# Properties predicted by machine learning for possibly hypothetical materials (not first-principles results)

At the ML-r2SCAN meta-GGA level, the Zn_Si–Si_Zn double antisite in monoclinic TiZn4Ge2SiN8 (#3) (charge: 0) shows a formation energy of a close antisite pair of 1.57 eV. According to ML-r2SCAN meta-GGA, Cu and Zn on each other's sites in Cu5Zn2S7 (C2) (charge: 0) has a formation energy of a close antisite pair of 0.02 eV. According to ML-r2SCAN meta-GGA, Nb and Y on each other's sites in YNb3C3 (C2/m) (charge: 0) has a formation energy of a close antisite pair of 2.52 eV. According to ML-r2SCAN meta-GGA, the Zn_Cu–Cu_Zn double antisite in monoclinic GaZn5Cu4 (#12) (charge: 0) has a formation energy of a close antisite pair of 0.07 eV. According to ML-r2SCAN meta-GGA, the Zr_Be–Be_Zr double antisite in hexagonal BeZr4B7 (#187) (charge: 0) has a formation energy of a close antisite pair of 5.87 eV. According to ML-r2SCAN meta-GGA, paired S-on-V and V-on-S antisites in hexagonal V3Bi2S6 (#193) (charge: 0) has a formation energy of a close antisite pair of 5.18 eV. At the ML-r2SCAN meta-GGA level, the S_Si–Si_S double antisite in monoclinic Ga4Mn7Si8S (#12) (charge: 0) shows a formation energy of a close antisite pair of 1.35 eV. According to ML-r2SCAN meta-GGA, the Ni_Nb–Nb_Ni double antisite in monoclinic NiNb2 (#8) (charge: 0) has a formation energy of a close antisite pair of 1.34 eV. At the ML-r2SCAN meta-GGA level, the Al_Sb–Sb_Al double antisite in triclinic AlSb2 (#1) (charge: 0) shows a formation energy of a close antisite pair of 1.63 eV. According to ML-r2SCAN meta-GGA, the Zr_Se–Se_Zr double antisite in orthorhombic Zr2OSe3 (#62) (charge: 0) has a formation energy of a close antisite pair of 7.42 eV. According to ML-r2SCAN meta-GGA, the Ga_Ca–Ca_Ga double antisite in monoclinic Ga2Ca5Ge2N8 (#5) (charge: 0) has a formation energy of a close antisite pair of 2.81 eV. According to ML-r2SCAN meta-GGA, the Os_Zr–Zr_Os double antisite in hexagonal OsZrP (#189) (charge: 0) has a formation energy of a close antisite pair of 3.20 eV.